Estimates, from a fitted model

# ML-estimated bandgap [eV]; ML-estimated heat conductivity [W/(m K)]; ML-estimated shear modulus [GPa]
Pr0.6Eu0.4VO4 | 2.91 4.03 43.1
cubic Hg3Br0.4Cl3.6O [P213] | 2.84 0.369 8.0
Pb0.71Al0.29Te | 0.66 0.86 18.1
Si0.07TePb0.93 | 0.36 1.58 22.9
Ni0.5N0.5As | 0.69 14.8 57
AlAs2Se3 | 1.66 1.49 12.2
Cl2Zr6O13 | 4.40 3.59 62
K2ZnGe3Se8 | 2.31 0.81 11.5